Estimates, from a fitted model

Columns: ML-estimated volume per atom [Å³]; ML-estimated formation enthalpy [eV/atom]
Al2Ca3N6STh2 15.65, -1.68
Cl15Nb6O3Rb2U 22.8, -1.98
H2MoO6Th 12.80, -2.34
ThH8C2NO3 9.19, -1.02
Rb2UMoI2O12 17.40, -1.76
Cl9Na2O2U4 23.4, -2.46
PbIn6U10 (P3221) 26.2, -0.17
uranium chromium selenide (UCrSe3) 22.1, -1.22
Pt2PuSi2 17.19, -1.00